Within ML-r2SCAN+rVV10, AuAsOSe$_2$ (P1, No. 1) is found to have an electron effective mass m* of 0.6 m0.